Estimated by a model fitted to DFT

## cubic diamond (C), In on the C site paired with a Li atom at an interstitial site
ML-predicted HSE06 results
binding energy (positive if they attract) (Fermi level at mid-gap): 2.3 eV

## HfSiO4 (I41/amd), Ga_Si substitution paired with substitutional W on the Si sublattice
surrogate HSE06 results
binding energy for all-neutral constituents: 3.74 eV

## c-BN, complex of Sr on the B sublattice and Hf on the B sublattice at nearest-neighbour separation
estimated HSE06 results
complex binding energy with E_F at the valence band's top: 0.56 eV

## α-quartz GeO2 (P3121), Si on the O site next to a Cu atom at an interstitial site
estimated HSE06 results
binding energy (attraction positive) for Si_O(-2) + Cu_i(+1) → Si_O–Cu_i(-1): 2.89 eV

## β-Si3N4 (P63/m), substitutional K on the Si site next to Ca on the Si sublattice
estimated HSE06 results
fixed-charge binding energy (q = -2): 1.19 eV

## zinc-blende CdTe, P_Te-N_i pair
ML-HSE06 results
complex binding energy with E_F at the valence band's top: 1.22 eV

## zinc-blende BAs, extra, interstitial Co atom beside a C_B substitution
estimated HSE06 results
energy gain upon C_B(+1) + Co_i(+1) → C_B–Co_i(+2): -0.49 eV

## wurtzite GaN, Hf on Ga's site next to interstitial Cu
surrogate HSE06 results
binding energy (positive if they attract) (Fermi level at mid-gap): -0.22 eV